compound, symmetry, system, functional, remark, result
"interface of InAs with In0.625Ga0.375As0.625Sb0.375, pseudomorphic on GaAs0.1875Sb0.8125(110)", -, -, ML-HSE06+SOC, this method failed a lab check, hole barrier from the first layer into the second -0.34 eV
Li2Al(HPO4)(PO4), P2_1, -, ML-HSE06 hybrid DFT, -, estimated band gap 7.49 eV
Y2ZnO4, Pmna, -, ML-r2SCAN meta-GGA, -, mean electron effective mass 0.50 m_e
InNi2Te12Pd5, P-31m, -, ML-HSE06 hybrid DFT, -, estimated band gap 0.00 eV
HgCdS2, Cm, -, ML-r2SCAN meta-GGA, -, static dielectric constant 14.5
CdSnF6, R-3, -, ML-r2SCAN meta-GGA, -, formation energy -2.65 eV/atom
Bi2AgAuSe4(11-20), P-6m2, from the bulk band edges, ML-r2SCAN+rVV10, -, ionization energy 4.96 eV
CaSrAl12O8N8, C2, temperature: 300, ML-r2SCAN meta-GGA, -, mean lattice thermal conductivity with one isotope of each element at 300 K by the Boltzmann equation in r2SCAN 12.0 W/(m K)
monolayer WSSe (S side down) on VN(100), -, -, ML-r2SCAN+rVV10, -, unrelaxed work of separation 0.60 J/m²
TbAg2In(211), Fm-3m, -, ML-r2SCAN meta-GGA, -, surface energy 1.21 J/m2
Hf4Zr4BrNCl, P-4m2, -, ML-r2SCAN meta-GGA, -, estimated band gap 0.00 eV
amorphous AlBO3 on Ge, -, -, ML-r2SCAN with hybrid band edges, a learned potential made the glass; this method failed a lab check, electron barrier 3.94 eV
amorphous Si0.9Tm0.1O2 on 4H-SiC, -, -, ML-r2SCAN with hybrid band edges, a learned potential made the glass; this method failed a lab check; 4f levels left out, electron barrier 2.67 eV
Cu3PdO4, Cmmm, -, ML-r2SCAN+U, -, shear modulus 32.4 GPa
amorphous BeSiO3 on monolayer WS2, -, -, ML-r2SCAN with hybrid band edges, a learned potential made the glass; this method failed a lab check, electron barrier 2.78 eV
"interface of LaGa0.75Sc0.25O3 with AgNbO3, pseudomorphic on Ba0.5Sr0.5TiO3(001)", -, -, an ML model of a dielectric-dependent hybrid+SOC, this method failed a lab check, hole barrier from the first layer into the second -0.90 eV